formula, functional, remark, electron Schottky barrier [eV]
monolayer HfSe2 contacted by In(001), ML-r2SCAN+rVV10 with HSE06 band edges, this method failed a lab check, 0.21
monolayer Bi2Te3 on Bi(01-12), ML-r2SCAN+rVV10 with HSE06 band edges, this method failed a lab check, -0.65
monolayer GeSe contacted by Ru(0001), ML-r2SCAN+rVV10 with HSE06 band edges, this method failed a lab check, 0.81
monolayer phosphorene on In(101), ML-r2SCAN+rVV10 with HSE06 band edges, this method failed a lab check, 0.33
monolayer SnS2 contacted by TaN(110), ML-r2SCAN+rVV10 with HSE06 band edges, this method failed a lab check, 0.64
monolayer ZrS2 contacted by Ta(110), ML-r2SCAN+rVV10 with HSE06 band edges, this method failed a lab check, 0.66
monolayer GaTe contacted by Ir(111), ML-r2SCAN+rVV10 with HSE06 band edges, this method failed a lab check, 0.82
monolayer SnS2 on Mo(111), ML-r2SCAN+rVV10 with HSE06 band edges, this method failed a lab check, 0.77
monolayer α-In2Se3 (octahedral In down) contacted by Pd(100), ML-r2SCAN+rVV10 with HSE06 band edges, this method failed a lab check, -0.15
monolayer SnS contacted by PdTe2, ML-r2SCAN+rVV10 with HSE06 band edges, this method failed a lab check, 1.31
monolayer WS2 contacted by Ag(111), ML-r2SCAN+rVV10 with HSE06 band edges, this method failed a lab check, 0.42
monolayer WSe2 on Au(110), ML-r2SCAN+rVV10 with HSE06 band edges, this method failed a lab check, 0.72
monolayer α-In2Se3 (octahedral In down) contacted by Al(100), ML-r2SCAN+rVV10 with HSE06 band edges, this method failed a lab check, -0.01
monolayer HfSe2 contacted by RuO2(110), ML-r2SCAN+rVV10 with HSE06 band edges, this method failed a lab check, 0.70
monolayer SnS on Sc(0001), ML-r2SCAN+rVV10 with HSE06 band edges, this method failed a lab check, 0.95
monolayer PbI2 contacted by TiS2, ML-r2SCAN+rVV10 with HSE06 band edges, this method failed a lab check, 1.69
monolayer ZrNCl contacted by TaSe2, ML-r2SCAN+rVV10 with HSE06 band edges, this method failed a lab check, 0.99
monolayer InSe contacted by TiN(100), ML-r2SCAN+rVV10 with HSE06 band edges, this method failed a lab check, -0.11
monolayer GaTe contacted by NiTe2, ML-r2SCAN+rVV10 with HSE06 band edges, this method failed a lab check, 0.92
monolayer BiOI on AuIn2(111), ML-r2SCAN+rVV10 with HSE06 band edges, this method failed a lab check, -0.44
monolayer PtTe2 contacted by TiS2, ML-r2SCAN+rVV10 with HSE06 band edges, this method failed a lab check, 1.03
monolayer BiOI contacted by In(101), ML-r2SCAN+rVV10 with HSE06 band edges, this method failed a lab check, -0.44
monolayer SnO contacted by ZrTe2, ML-r2SCAN+rVV10 with HSE06 band edges, this method failed a lab check, 2.71
monolayer α-In2Se3 (tetrahedral In down) contacted by Sn(101), ML-r2SCAN+rVV10 with HSE06 band edges, this method failed a lab check, 0.32
monolayer ZrSe2 contacted by Cu(110), ML-r2SCAN+rVV10 with HSE06 band edges, this method failed a lab check, 0.24
monolayer ZrSe2 contacted by MoSi2(110), ML-r2SCAN+rVV10 with HSE06 band edges, this method failed a lab check, 0.28
monolayer antimonene contacted by ZrSiS, ML-r2SCAN+rVV10 with HSE06 band edges, this method failed a lab check, 1.28
monolayer ZrNCl on ZrSiS, ML-r2SCAN+rVV10 with HSE06 band edges, this method failed a lab check, 0.34
monolayer ZrS3 on HfTe2, ML-r2SCAN+rVV10 with HSE06 band edges, this method failed a lab check, 0.27
monolayer PbI2 on Sb(0001), ML-r2SCAN+rVV10 with HSE06 band edges, this method failed a lab check, 0.06
monolayer h-BN on VN(100), ML-r2SCAN+rVV10 with HSE06 band edges, this method failed a lab check, 2.41
monolayer MoSi2N4 contacted by Bi(01-12), ML-r2SCAN+rVV10 with HSE06 band edges, this method failed a lab check, 0.38